Estimates, from a fitted model

For each compound: ML-estimated bulk modulus [gigapascals]; ML-estimated atomic volume [Å³]
FeS0.39Se0.61 (No. 129) | 34 18.41
Mn5O6 | 160 11.01
DyLaRh7 | 160 17.26
TbV6Ge6 | 150 15.31
CuIrO3 | 210 10.42
Zr1.488Nb0.372CuS4 | 90 19.75
NiH2S2 (P-3m1) | 30 13.06
CrFeGe | 140 12.66
Fe2Te2.25S0.75 | 42 20.3
K2CeP2 | 32 29.6
CdYb2O4 | 140 13.79
Nb2Al2C | 180 14.40
Sr4Sb6O19 (No. 197) | 110 14.17
Mn0.3V0.7 | 180 13.07
ErRe2SiC | 200 15.08
TlCa0.5Sr0.5F3 | 44 18.29
HPt | 210 8.83
Mn4V2O9 | 110 12.00
K2OsO4 (P-62m) | 42 15.96
CeCo5Sn | 130 14.68
NdYFe2GeO7 | 140 12.32
Cd0.05Mn0.95PS3 | 33 20.9
Eu0.95Sr0.05AlSi | 55 23.5
Al0.75Ga0.25PO4 | 36 12.95